At the ML-r2SCAN+rVV10 with HSE06 band edges level, I41md NbP(101) on P-3m1 Mg3Nb6O11(11-20) (remark: this method failed a lab check) shows an n-type Schottky barrier height of 0.59 eV. At the ML-r2SCAN+rVV10 with HSE06 band edges level, a Pm-3n Nb3Pt(100) contact on P21/c As2Se3(010), fit 2 (remark: this method failed a lab check) shows an n-type Schottky barrier height of 1.23 eV. At the ML-r2SCAN+rVV10 with HSE06 band edges level, P-3m1 TiTe2(0001) on C2/c Bi2Se3O10(110) (remark: this method failed a lab check) shows an n-type Schottky barrier height of 1.80 eV. At the ML-r2SCAN+rVV10 with HSE06 band edges level, an I4/mmm TaNi2(001) contact on I-42m Cu2CdSiTe4(103) (remark: this method failed a lab check) shows an n-type Schottky barrier height of 0.74 eV.